These calculated values have been blurred a little, so none is exact

corundum (aluminium oxide), pair made of a substitutional C impurity at the O site and a substitutional Ge impurity at the Al site
functional: approximate HSE06
binding energy E_b (energy cost of separating the pair) for (C_{O}-Ge_{Al})′ from C_{O}′′ + Ge_{Al}•: 3.02 eV

monoclinic gallia, pair made of a substitutional Al impurity at the Ga site and a substitutional Be impurity at the Ga site
functional: approximate HSE06
binding energy E_b (energy cost of separating the pair) for (Al_{Ga}-Be_{Ga})• from Al_{Ga}× + Be_{Ga}•: -0.17 eV

beta-trisilicon tetranitride, pair made of a substitutional O impurity at the N site and the O interstitial
functional: approximate HSE06
remark: the host may rearrange around O_i(-2)
binding energy E_b (energy cost of separating the pair) for E_F = E_v + E_g/2: 3.12 eV

wurtzite zinc(II) oxide [No. 186], pair made of a substitutional Si impurity at the Zn site and a Zn vacancy
functional: approximate HSE06
binding energy E_b (energy cost of separating the pair) for (Si_{Zn}-V_{Zn})•• from Si_{Zn}•• + V_{Zn}×: 0.93 eV

CaF2 [Fm-3m], Na migration by the vacancy mechanism, fluorite-type, on Ca's site, paired with a vacancy of Ca, charge -3
functional: approximate HSE06
remark: The guest and the vacancy have formal charges of one sign, so they may repel, and be kept together only by the definition
migration energy (E_m) for three-dimensional transport: 1.81 eV

hexagonal gallium(III) nitride, pair made of a substitutional Ca impurity at the Ga site and the F interstitial
functional: approximate HSE06
remark: Ca_Ga–F_i can rearrange into a lower defect; F_i can rearrange into a lower defect
binding energy E_b (energy cost of separating the pair) for (Ca_{Ga}-F_{i})′′ from Ca_{Ga}′ + F_{i}′: 0.33 eV

alpha-stannous oxide [No. 129], pair made of a substitutional K impurity at the Sn site and a substitutional K impurity at the Sn site
functional: approximate HSE06
binding energy E_b (energy cost of separating the pair) for E_F = E_v + E_g/2: -0.28 eV

2H-molybdenum(IV) sulfide [No. 194], pair made of a substitutional Re impurity at the Mo site and the H interstitial
functional: approximate HSE06
remark: the donor level of Re_Mo is probably too deep
binding energy E_b (energy cost of separating the pair) for neutral pair from neutral constituents: 1.14 eV

3C-carborundum [No. 216], pair made of a substitutional B impurity at the C site and the H interstitial
functional: approximate HSE06
E(0/+1) - E_VBM: 0.05 eV

zinc-blende indium(III) phosphide, pair made of a substitutional Cd impurity at the In site and a substitutional Mg impurity at the In site
functional: approximate HSE06
binding energy E_b (energy cost of separating the pair) for (Cd_{In}-Mg_{In})′ from Cd_{In}′ + Mg_{In}′ + h⁺: 0.11 eV

zinc-blende GaAs [F-43m], S on As's site next to Si on Ga's site
functional: approximate HSE06
binding energy E_b (energy cost of separating the pair) for neutral pair from neutral constituents: 0.61 eV

InGaZnO4 [P2/m], N on O's site next to interstitial F, an ordered alloy
functional: approximate HSE06
remark: N_O–F_i can rearrange into a lower defect; F_i can rearrange into a lower defect
binding energy E_b (energy cost of separating the pair) for n-type limit, E_F = E_c: -0.14 eV

monoclinic zirconium oxide, pair made of a substitutional Si impurity at the Zr site and the F interstitial
functional: approximate HSE06
remark: the host may rearrange around Si_Zr–F_i(0); Si_Zr–F_i can rearrange into a lower defect; the host may rearrange around F_i(0); F_i can rearrange into a lower defect
binding energy E_b (energy cost of separating the pair) for neutral pair from neutral constituents: 0.53 eV

monoclinic hafnium zirconate [No. 7], pair made of a substitutional Mg impurity at the Hf site and the H interstitial, ordered alloy phase
functional: approximate HSE06
E(-3/-1) - E_VBM: 4.68 eV

cubic zinc telluride [No. 216], interstitial In (In_{i}) diffusion, zinc-blende, 1+ charge state
functional: approximate HSE06
remark: The lowest form's or the saddle's largest moves, in the smaller cell and then in HSE06, add up to over 0.8 Å, so HSE06's value is less sure
migration energy (E_m) for three-dimensional transport: 0.72 eV

bixbyite In2O3 [Ia-3], Ge on In's site next to interstitial H
functional: approximate HSE06
binding energy E_b (energy cost of separating the pair) for (Ge_{In}-H_{i})•• from Ge_{In}• + H_{i}•: -0.47 eV